# Predictions of a model fitted to DFT for materials that may not exist (not first-principles results)

Formula; Symmetry; Functional; Electron polaron mass [m_e]
CsBe3GeICl8; No. 8; ML-r2SCAN+rVV10 and r2SCAN; 5.9